{"compound": "Cu2Gd2O5", "space_group": "Pna21, No. 33", "system": "pair of Cu_Gd and Gd_Cu antisite defects, charge: 0", "method": "ML-r2SCAN", "formation energy of a close antisite pair [eV]": 1.97}